Values estimated by a neural network for known or invented materials (not simulated directly).

[ML-r²SCAN with HSE06 band edges] Mg2Ge in Fm-3m, Zn on Ge's site, in the growth that favours it most (remark: further charges may be stable): defect formation energy of the -1 charge state for EF at the valence band edge = 1.69 eV
[ML-r²SCAN+rVV10 with HSE06 band edges] orthorhombic Li2MnS4Sn in Pna21, orthorhombic, arsenic at the sulfur position, Δμ at the growth limit of lowest defect ΔHf (remark: further charges may be stable): defect formation energy of the -1 charge state for EF at the valence band edge = 3.39 eV
[ML-r²SCAN with HSE06 band edges] monoclinic Al7N8Sc in Cm, monoclinic, native nitrogen interstitial, Δμ at the growth limit of lowest defect ΔHf (remark: further charges may be stable): defect formation energy of the -1 charge state for EF at the valence band edge = 7.57 eV
[ML-r²SCAN+rVV10 with HSE06 band edges] Nb2SiTe4 in P21/c, As on Te's site, in the growth that favours it most (remark: further charges may be stable): defect formation energy of the -1 charge state for EF at the valence band edge = 0.69 eV
[ML-r²SCAN with HSE06 band edges] Cu2InAlS4 in I-42m, Ti on In's site, in the growth that favours it most (remark: further charges may be stable): defect formation energy of the -1 charge state for EF at the valence band edge = 2.81 eV
[ML-r²SCAN with HSE06 band edges] tetragonal BCuSe2 in I-42d, tetragonal, germanium at the selenium position, Δμ at the growth limit of lowest defect ΔHf (remark: further charges may be stable): defect formation energy of the -1 charge state for EF at the valence band edge = 3.10 eV
[ML-r²SCAN with HSE06 band edges] cubic Al3GaP4 in P-43m, cubic, gallium vacancy defect, Δμ at the growth limit of lowest defect ΔHf (remark: further charges may be stable): defect formation energy of the -1 charge state for EF at the valence band edge = 4.85 eV
[ML-r²SCAN with HSE06 band edges] cubic scandium(III) selenide (Sc2Se3) in Ia-3, cubic, selenium vacancy defect, Δμ at the growth limit of lowest defect ΔHf (remark: further charges may be stable): defect formation energy of the -1 charge state for EF at the valence band edge = 4.38 eV
[ML-r²SCAN+rVV10 with HSE06 band edges] tetragonal AgInSe4Si in I-4, tetragonal, silver vacancy defect, Δμ at the growth limit of lowest defect ΔHf (remark: further charges may be stable): defect formation energy of the -1 charge state for EF at the valence band edge = 1.18 eV
[ML-r²SCAN with HSE06 band edges] rhombohedral Ga4HgP4Se in R3m, rhombohedral, chlorine at the selenium position, Δμ at the growth limit of lowest defect ΔHf (remark: further charges may be stable): defect formation energy of the -1 charge state for EF at the valence band edge = 2.32 eV
[ML-r²SCAN+rVV10 with HSE06 band edges] tetragonal BeTe4Zn3 in I-42m, tetragonal, iron at the zinc position, Δμ at the growth limit of lowest defect ΔHf (remark: further charges may be stable): defect formation energy of the -1 charge state for EF at the valence band edge = 2.04 eV
[ML-r²SCAN with HSE06 band edges] MgMo3S4 in P-1, S vacancy, in the growth that favours it most (remark: further charges may be stable): defect formation energy of the -1 charge state for EF at the valence band edge = 3.50 eV